Estimates for ideal, clean interfaces

Q: What does estimated r2SCAN+rVV10 give for a NdSe(100)/Ca4As2O(101) junction (remark: this method failed a lab check: work of separation)?
A: The ideal work of separation (W_sep) is 0.92 J/m2.

Task: estimate the estimated r2SCAN+rVV10 result for a SnSe2(0001)/CsO(010) junction.
Answer: ideal work of separation (W_sep) 0.47 J/m2